This document contains no calculations or measurements, only machine-learned estimates of what each named method would give. Some random noise has been added.

ML-estimated r²SCAN+rVV10 puts the work of adhesion (energy per area to part the interface into relaxed surfaces, leaving the impurity where the energy is lower) for W (110) deposited over 5.0 atoms of H per square nanometre on ZnO (10-10) (remark: this method failed a lab check: a work of adhesion's change between two substrates) at 1.81 J/m^2.
We consider the interface between Au (001) and IrO2 (110) containing 2.5 N atoms per square nanometre (remark: not checked against measurements), for which the ML-estimated r²SCAN relaxed work of separation (impurity left on the energetically preferred surface) is 0.66 J/m^2.
ML-estimated r²SCAN puts the interfacial segregation energy for substitutional Bi on the Si site at the buried interface of Sc3In-covered Si (110) (remark: an idealized interface) at -0.7 eV.
Using ML-estimated HSE, we find that the complex binding energy for neutral defects (positive means attraction) for an interstitial Co atom next to a Ta-on-Si substitution in zinc blende SiGe (long-range-ordered alloy) is about 2.0 eV.
The ML-estimated r²SCAN dopant segregation energy for the ScPd2Ga/Si (001) heterointerface hosting a substitutional Ga atom (remark: an idealized interface) is -1.16 eV.
In the case of Sb at a site normally held by Si at the Si (110) face beneath a layer of Au2Ga (remark: an idealized interface), the solute segregation energy (energy with the dopant at its preferred interface site less that with it in the semiconductor) from ML-estimated r²SCAN is -1.07 eV.
In the case of interstitial N at the interface that Si (001) forms with amorphous Si0.7Ge0.3O2 (remark: an idealized interface; a learned potential made the glass), the segregation energy (dopant energy at the best interface site minus that inside the semiconductor) from ML-estimated r²SCAN is about -3.7 eV.
ML-estimated HSE predicts the binding energy (positive if they attract) (between neutral defects) for the Al–Ca complex (AlSi–CaSi) in silicon to be 0.99 eV.
